Machine-learning estimates, not calculations

When Pm-3m RuAl(100) on R-3m NiCl2(0001) is calculated with surrogate r2SCAN+rVV10 (remark: this method failed a lab check: work of separation), the work of separation per unit area is 0.91 J/m^2.
When Al2O3(0001) (R-3c) on CaMg2As2(0001) (P-3m1) is calculated with surrogate r2SCAN+rVV10, the work of separation per unit area is 1.42 J/m^2.
When R-3m RbSmSe2(0001) on C2221 Y3TaO7(110) is calculated with surrogate r2SCAN+rVV10, the work of separation per unit area is 0.38 J/m^2.
When Pd3Sn(110) (Pm-3m) on AgInS2(110) (I-42d) is calculated with surrogate r2SCAN+rVV10 (remark: this method failed a lab check: work of separation), the work of separation per unit area is 1.69 J/m^2.
We ran surrogate r2SCAN+rVV10 on Y-terminated YB2(0001) with a Mg(0001) overlayer (remark: this method has passed no lab check, and failed one on pairs that react) and found that its interface separation energy is 1.63 J/m^2.
When MgTa2O6(101) (P42/mnm) on ScTaO4(010) (P2/c) is calculated with surrogate r2SCAN+rVV10, the work of separation per unit area is 1.31 J/m^2.
We ran surrogate r2SCAN+rVV10 on Zr3GeO8(101) (I-42m) on Ba2ZnAs2(010) (Ibam) and found that its work of separation per unit area is 1.25 J/m^2.
When Ru7B3(0001) (P63mc) on RbLuSe2(0001) (R-3m) is calculated with surrogate r2SCAN+rVV10 (remark: this method failed a lab check: work of separation), the work of separation per unit area is 0.62 J/m^2.
When HoTl(111) (Pm-3m) on YMg(110) (Pm-3m) is calculated with surrogate r2SCAN+rVV10, the work of separation per unit area is 1.87 J/m^2.
When Ni3Si(110) (Pm-3m) on BN(0001) (P63/mmc) is calculated with surrogate r2SCAN+rVV10 (remark: this method failed a lab check: work of separation), the work of separation per unit area is 1.1 J/m^2.
When ZnGeP2(100) (I-42d) on SrWO4(001) (I41/a) is calculated with surrogate r2SCAN+rVV10, the work of separation per unit area is 0.47 J/m^2.
We ran surrogate r2SCAN+rVV10 on Cmcm Pd3Te2(010) on P-4m2 InGaP2(112) [zincblende (110)] (remark: this method failed a lab check: work of separation) and found that its work of separation per unit area is 1.34 J/m^2.
When Ti2N(210) (P42/mnm) on MgBe2N2(10-11) (P-3m1) is calculated with surrogate r2SCAN+rVV10 (remark: this method failed a lab check: work of separation), the work of separation per unit area is 2.77 J/m^2.
When MgPd(110) (Pm-3m) on Sn(110) (I41/amd) is calculated with surrogate r2SCAN+rVV10, the work of separation per unit area is 1.82 J/m^2.
We ran surrogate r2SCAN+rVV10 on AlSb(111)A (F-43m) on CdS(0001)A (P63mc) and found that its work of separation per unit area is 1.23 J/m^2.
We ran surrogate r2SCAN+rVV10 on Li(111) (Im-3m) on Cu3Al(001) (Pmmn) and found that its work of separation per unit area is 2.03 J/m^2.
When ZnAl2Se4(100) (I-4) on CaTiO3(010) (Pnma) is calculated with surrogate r2SCAN+rVV10, the work of separation per unit area is 0.39 J/m^2.
When BaAg2(112) (Imma) on Ti3Al(10-10) (P63/mmc) is calculated with surrogate r2SCAN+rVV10, the work of separation per unit area is 2.04 J/m^2.
We ran surrogate r2SCAN+rVV10 on P63/mmc Be(0001) on I4/mcm Pt3Ge(101) and found that its work of separation per unit area is 3.47 J/m^2.
When C(0001) (P63/mmc) on CaAgP(10-10) (P-62m) is calculated with surrogate r2SCAN+rVV10 (remark: this method failed a lab check: work of separation), the work of separation per unit area is 0.44 J/m^2.
We ran surrogate r2SCAN+rVV10 on HfGe2(021) (Cmcm) on Nb3B4(001) (Immm) and found that its work of separation per unit area is 3.56 J/m^2.
We ran surrogate r2SCAN+rVV10 on P63/mmc PtSn(10-11) on Fm-3m HfN(100) and found that its work of separation per unit area is 2.58 J/m^2.
When Cu2CdSiTe4(001) (I-42m) on PbZrO3(001) (Pbam) is calculated with surrogate r2SCAN+rVV10, the work of separation per unit area is 0.77 J/m^2.
We ran surrogate r2SCAN+rVV10 on ZrTe(10-10) (P-6m2) on Zr2InN(0001) (P63/mmc) and found that its work of separation per unit area is 2.07 J/m^2.
We ran surrogate r2SCAN+rVV10 on ThTe(110) (Pm-3m) on PrPt2(100) (Fd-3m) and found that its work of separation per unit area is 2.69 J/m^2.
When Ba3P4(010) (Fdd2) on InGaP2(100) (P-4m2) [zincblende (110)] is calculated with surrogate r2SCAN+rVV10, the work of separation per unit area is 0.98 J/m^2.
When PtCoO2(01-12) (R-3m) on SrCN2(01-12) (R-3m) is calculated with surrogate r2SCAN+rVV10 (remark: this method failed a lab check: work of separation), the work of separation per unit area is 0.85 J/m^2.
We ran surrogate r2SCAN+rVV10 on Pmmn Ag3Sn(100) on P63/mmc Zr3Al3C5(0001) and found that its work of separation per unit area is 2.09 J/m^2.
When Sr2Si(001) (Pnma) on La2O2S(01-11) (P-3m1) is calculated with surrogate r2SCAN+rVV10, the work of separation per unit area is 0.66 J/m^2.
When TiSe2(0001) (P-3m1) on NaBr(100) (Fm-3m) is calculated with surrogate r2SCAN+rVV10 (remark: this method failed a lab check: work of separation), the work of separation per unit area is 0.23 J/m^2.
When MoS2(0001) (P63/mmc) on YFeO3(110) (Pnma) is calculated with surrogate r2SCAN+rVV10, the work of separation per unit area is 0.45 J/m^2.
We ran surrogate r2SCAN+rVV10 on WP2(010) (Cmc21) on SrO(100) (Fm-3m) (remark: this method failed a lab check: work of separation) and found that its work of separation per unit area is 0.61 J/m^2.